Estimated by a model fitted to DFT

hafnium zirconate (Pc, No. 7), pair made of aluminum incorporated on the zirconium sublattice and boron incorporated on the zirconium sublattice, ordered alloy; ML-estimated hybrid DFT (HSE06) (remark: shallow levels aren't counted); E_CBM - E(−2/0) 4.06 eV
cubic diamond (carbon), pair made of a substitutional oxygen atom and a substitutional tellurium atom; estimated hybrid DFT (HSE06) (remark: shallow levels aren't counted); E_CBM - E(−2/−1) 0.19 eV